ML estimates (not first-principles results):

SrCr4O8 (space group #166) / ML-HSE / estimated band gap: 0.04 eV